Al5LiSe8 (F-43m, no. 216) by ML-DD-r2SCANH with spin-orbit coupling -> estimated E_gap 2.39 eV
VTe7S8Br8 (Fm-3m) by ML-HSE06 -> estimated E_gap 1.57 eV
CaO8P2Ti (C2/m, no. 12) by ML-r²SCAN (remark: without LO-TO splitting) -> highest optical phonon frequency at Γ 1200 cm^-1
CaSnO3–NaSbO3 heterointerface (substrate: SrHfO3(001)) by an ML model of a dielectric-dependent hybrid + spin-orbit coupling (remark: this method failed a lab check) -> valence band offset of the first layer with respect to the second layer -0.24 eV